Mg2TiHfTe6 (Imma)
functional: ML-r²SCAN+U
electron effective mass: 0.68 m_e

NiMoO4 (P2/c)
functional: ML-r2SCAN
electron effective mass: 2.53 m_e